Formula & Theory & Remark & Predicted optical band gap (Tauc) [eV] \\
\hline
Si-Al-O-N glass (cation ratio Si:Al = 61:39, N/(N+O) = 0.09) & ML-r2SCAN with HSE06's shift & a learned potential made the glass; this method failed a lab check & 6.10 \\
amorphous Si80B20 oxynitride with 40% N & ML-r2SCAN with HSE06's shift & a learned potential made the glass; this method failed a lab check & 5.25 \\
WZrScO$_{x}$ glass (W:Zr:Sc = 43:41:16) & ML-r2SCAN with HSE06's shift & a learned potential made the glass; this method failed a lab check & 4.23 \\
amorphous 48.1Al$_2$O$_3$–51.9TiO$_2$ (mol%) & ML-r2SCAN with HSE06's shift & a learned potential made the glass; this method failed a lab check & 4.28 \\
HfAlTaO$_{x}$ glass (Hf:Al:Ta = 82:13:5) & ML-r2SCAN with HSE06's shift & a learned potential made the glass; this method failed a lab check & 5.29 \\
As–Te–Se glass (45 at.% As, 16 at.% Te and 39 at.% Se) & ML-r2SCAN with HSE06's shift & a learned potential made the glass; this method failed a lab check & 1.15 \\
hafnium titanium zirconium silicon oxide glass (Ti/(Hf+Ti+Zr+Si) = 0.29, Zr/(Hf+Ti+Zr+Si) = 0.19, Si/(Hf+Ti+Zr+Si) = 0.11) & ML-r2SCAN with HSE06's shift & a learned potential made the glass; this method failed a lab check & 4.37 \\
TiNbO$_{x}$ glass (Ti:Nb = 78:22) & ML-r2SCAN with HSE06's shift & a learned potential made the glass; this method failed a lab check & 4.03 \\
amorphous Hf97Nb3 oxide & ML-r2SCAN with HSE06's shift & a learned potential made the glass; this method failed a lab check & 4.90 \\
Al–Sb–Se glass (13 at.% Al, 29 at.% Sb and 58 at.% Se) & ML-r2SCAN with HSE06's shift & a learned potential made the glass; this method failed a lab check & 1.49 \\
SiNbWO$_{x}$ glass (Si:Nb:W = 84:12:4) & ML-r2SCAN with HSE06's shift & a learned potential made the glass; this method failed a lab check & 4.99 \\
amorphous B61Si39 oxynitride with 50% N & ML-r2SCAN with HSE06's shift & a learned potential made the glass; this method failed a lab check & 4.88 \\
amorphous Si42Te58 & ML-r2SCAN with HSE06's shift & a learned potential made the glass; this method failed a lab check & 1.20 \\
SrTeTiO$_{x}$ glass (Sr:Te:Ti = 61:21:18) & ML-r2SCAN with HSE06's shift & a learned potential made the glass; this method failed a lab check & 4.10 \\
ZrScO$_{x}$ glass (Zr:Sc = 76:24) & ML-r2SCAN with HSE06's shift & a learned potential made the glass; this method failed a lab check & 5.13 \\
amorphous Pb56Hf31Al13 oxide & ML-r2SCAN with HSE06's shift & a learned potential made the glass; this method failed a lab check & 3.06 \\